Machine-learning estimates, not calculations

Task: estimate the estimated r2SCAN+rVV10 result for NbC (110) covered by Fe (110) (remark: this method has passed no lab check, and failed one on pairs that react).
Answer: work of separation W_sep 4.53 J m-2

Task: estimate the estimated r2SCAN+rVV10 result for the bcc Cs (100)/body-centered cubic Li (100) interface.
Answer: work of separation W_sep 0.27 J m-2

Task: estimate the estimated r2SCAN+rVV10 result for the CsCl-type ErMg (100)/TiSi₂ (001) [Cmcm] interface.
Answer: work of separation W_sep 2.75 J m-2

Q: What does estimated r2SCAN+rVV10 give for the body-centered cubic Mo (100)/monoclinic Ag₂SiS₃ (001) interface (remark: this method failed a lab check: work of separation)?
A: The work of separation W_sep is 2.44 J m-2.

Q: What does estimated r2SCAN+rVV10 give for the orthorhombic YCrO₃ (001)/cubic ScNiBi (110) interface?
A: The work of separation W_sep is 1.77 J m-2.

Task: estimate the estimated r2SCAN+rVV10 result for the orthorhombic Pb₂OClF (010)/orthorhombic CaNb₂O₄ (100) interface.
Answer: work of separation W_sep 0.67 J m-2

Q: What does estimated r2SCAN+rVV10 give for C2/m Ti8Se3(001) on F-43m AlP(110) (remark: this method failed a lab check: work of separation)?
A: The work of separation W_sep is 1.97 J m-2.

Task: estimate the estimated r2SCAN+rVV10 result for the face-centered cubic Au (111)/hexagonal Ru₇B₃ (0001) interface.
Answer: work of separation W_sep 3.2 J m-2

Q: What does estimated r2SCAN+rVV10 give for Fm-3m Pb(111) on P21/m Ir4Si5(001)?
A: The work of separation W_sep is 2.03 J m-2.

Q: What does estimated r2SCAN+rVV10 give for the tetragonal MoSi₂ (001)/hexagonal AuSn (101̄1) interface?
A: The work of separation W_sep is 2.08 J m-2.

Q: What does estimated r2SCAN+rVV10 give for Pm-3m VIr3(111) on Pnma BaI2(001) (remark: this method failed a lab check: work of separation)?
A: The work of separation W_sep is 0.78 J m-2.

Q: What does estimated r2SCAN+rVV10 give for the tetragonal CoGa₃ (111)/hexagonal ZrNi₃ (0001) interface?
A: The work of separation W_sep is 3.28 J m-2.

Q: What does estimated r2SCAN+rVV10 give for the α-Co₂Si (001)/orthorhombic V₂C (110) interface?
A: The work of separation W_sep is 5.62 J m-2.

Q: What does estimated r2SCAN+rVV10 give for Mo-ended MoB₂ (0001) covered by Mg (0001) (remark: this method has passed no lab check, and failed one on pairs that react)?
A: The work of separation W_sep is 2.64 J m-2.

Q: What does estimated r2SCAN+rVV10 give for the monoclinic ZnSiO₃ (110)/orthorhombic RuSb₂ (101) interface?
A: The work of separation W_sep is 0.89 J m-2.

Task: estimate the estimated r2SCAN+rVV10 result for the tetragonal TiAl (101)/trigonal MgBe₂N₂ (0001) interface (remark: this method failed a lab check: work of separation).
Answer: work of separation W_sep 2.09 J m-2